These calculated values have been blurred a little, so none is exact

* c-boron nitride, C$_{\mathrm{B}}$-S$_{\mathrm{N}}$ pair: approximate DFT-HSE06 (remark: C_B–S_N(0) can rearrange into a lower defect; C_B–S_N can rearrange into a lower defect) binding energy (positive if they attract) (between neutral defects) 2.63 eV
* 4H-carborundum (P6$_3$mc), B$_{\mathrm{Si}}$-Cl$_{\mathrm{C}}$ pair: approximate DFT-HSE06 binding energy (positive if they attract) (B_Si(-1) + Cl_C(0) → B_Si–Cl_C(-1)) 1.64 eV
* Si3N4 (P63/m), H migration by the interstitial mechanism, β-phase, charge -1: approximate DFT-HSE06 migration barrier (along [0 0 1]) 0.52 eV
* monoclinic hafnium dioxide (P2$_1$/c), Sc$_{\mathrm{Hf}}$-Ti$_{\mathrm{Hf}}$ pair: approximate DFT-HSE06 transition level above valence band (0/-1) 0.12 eV
* hexagonal gallium(III) nitride, Be$_{\mathrm{Ga}}$-Ca$_{\mathrm{Ga}}$ pair: approximate DFT-HSE06 transition level above valence band (-1/-2) 1.52 eV
* β-gallia, Mg$_{\mathrm{Ga}}$-Zn$_{\mathrm{Ga}}$ pair: approximate DFT-HSE06 binding energy (positive if they attract) (Mg_Ga(-1) + Zn_Ga(-1) → Mg_Ga–Zn_Ga(-2)) -0.63 eV
* sapphire (aluminium oxide), N$_{\mathrm{O}}$-Y$_{\mathrm{Al}}$ pair: approximate DFT-HSE06 transition level above valence band (0/-1) 3.03 eV
* bixbyite indium sesquioxide, C$_{\mathrm{O}}$-Ge$_{\mathrm{In}}$ pair: approximate DFT-HSE06 binding energy (positive if they attract) (between neutral defects) 0.77 eV
* diamond-cubic elemental silicon (Fd$\bar{3}$m), diffusion of the B$_{\mathrm{Si}}$-V$_{\mathrm{Si}}$ complex, q = 0, unpaired electrons: 1: approximate DFT-r2SCAN migration barrier (in all three dimensions) 2.22 eV
* wurtzite aluminium nitride, Ca$_{\mathrm{Al}}$-Hf$_{\mathrm{Al}}$ pair: approximate DFT-HSE06 binding energy (positive if they attract) (Ca_Al(0) + Hf_Al(+1) → Ca_Al–Hf_Al(+1)) -0.02 eV
* wurtzite zinc(II) oxide (P6$_3$mc), interstitial Pt diffusion, q = 0: approximate DFT-r2SCAN migration barrier (within the (0 0 1) plane) 1.4 eV
* ordered Hf$_{0.5}$Zr$_{0.5}$O$_2$ (Pc), W$_{\mathrm{Hf}}$-Y$_{\mathrm{Zr}}$ pair, long-range-ordered alloy: approximate DFT-HSE06 (remark: some electrons of W_Hf–Y_Zr(-5) may be the host's own; some electrons of W_Hf(-4) may be the host's own) binding energy (positive if they attract) (W_Hf(-4) + Y_Zr(-1) → W_Hf–Y_Zr(-5)) -0.57 eV
* alpha-quartz silicon dioxide (P3$_2$21), S$_{\mathrm{O}}$-H$_{\mathrm{i}}$ pair: approximate DFT-HSE06 transition level above valence band (+1/-1) 4.97 eV
* zinc-blende gallium(III) arsenide, S$_{\mathrm{As}}$-S$_{\mathrm{As}}$ pair: approximate DFT-HSE06 (remark: the host may rearrange around S_As–S_As(0)) binding energy (positive if they attract) (between neutral defects) 0.34 eV
* monoclinic zirconium oxide, C$_{\mathrm{O}}$-V$_{\mathrm{O}}$ pair: approximate DFT-HSE06 (remark: C_O–v_O(+8) is lower with its parts further apart; the host may rearrange around C_O–v_O(+8); C_O–v_O(+8) may not be converged; C_O–v_O(+6) may not be converged) transition level above valence band (+8/+6) 1.51 eV